Crystal & Symmetry & Functional & Remark & Estimated VBM–CBM gap [eV] \\
\hline
C$_{11}$H$_{18}$EuAu$_2$N$_4$O$_3$ & P$\bar{1}$, no. 2 & ML-HSE06 & - & 1.42 \\
Dy$_6$H$_8$S$_5$ & R$\bar{3}$m, no. 166 & ML-HSE06 & 4f levels left out & 2.12 \\
Mn2PdN & Pmmn & ML-HSE06 & - & 0.00 \\
Si$_6$SnP$_4$Os$_2$Pd & P$\bar{1}$, no. 2 & ML-HSE06 & - & 0.65 \\
TiNb3Te14P3Se3 & Amm2 & ML-HSE06 & - & 0.31 \\
sodium bismuth aluminum selenide (Na$_2$BiAlSe$_4$) & P2/m, no. 10 & ML-HSE06 & - & 1.63 \\
La$_2$Ta$_2$Sn$_5$Pt$_5$Au & F$\bar{4}$3m, no. 216 & ML-HSEsol & - & 0.12 \\
RbNbTeBr4 & C2 & ML-HSE06 & - & 1.79 \\
Cs2MgTe2 & Ibam & ML-HSE06 & - & 3.16 \\
C$_{14}$H$_{13}$Ga$_3$O$_6$ & P2$_1$, no. 4 & ML-HSE06 & - & 4.77 \\
MgZn$_2$SiO$_5$ & P2$_1$/c, no. 14 & ML-DD-RSH-CAM with spin-orbit coupling & - & 6.77 \\
AgGaOS & P2$_1$/m, no. 11 & ML-HSE06 & - & 1.67 \\
Mg(NH$_2$MoF$_3$)$_2$·4H$_2$O & C2/c, no. 15 & ML-HSE06 & - & 3.22 \\
Cd12Zn3GeSe16 & I-43m & ML-HSEsol & - & 1.12 \\
barium manganese tin fluoride (BaMnSn$_2$F$_8$) & P$\bar{1}$, no. 2 & ML-HSE06 & - & 4.33 \\
LaSb$_{15}$O$_{24}$ & Pm, no. 6 & ML-HSE06 & - & 3.31 \\
Na4CdH2Se4O12 & C2/c & ML-HSE06 & - & 5.51 \\
intermetallic KAlBi & C2/m, no. 12 & ML-HSE06 & - & 0.28 \\
Fr$_2$K$_4$LaPbF$_{13}$ & P2$_1$, no. 4 & ML-HSE06 & - & 4.97 \\
cesium rubidium silver sulfide (CsRb$_2$AgS$_2$) & Pnnm, no. 58 & ML-HSE06 & - & 3.05 \\
CsK$_2$NaTl$_4$Te$_8$ & P4/mcc, no. 124 & ML-HSE06 & - & 0.74 \\
AgCd2GaSe4 & I4/mmm & ML-DD-r2SCANH with spin-orbit coupling & - & 0.41 \\
lithium yttrium sulfide (LiYS$_2$) & R$\bar{3}$m, no. 166 & ML-QSGW & - & 4.19 \\
Te$_2$S$_3$ & P1, no. 1 & ML-HSE06 & - & 1.15 \\